Within ML-DFT (r2SCAN), Sn3Nb on amorphous HfO2 (remark: a learned potential made the glass; this method failed a lab check) is found to have an EWF of 4.2 eV.

the intermetallic Mn2Co4Zn3(01-11) surface in No. 164 was studied in ML-DFT (r2SCAN), where its surface formation energy equals 1.9 J m⁻².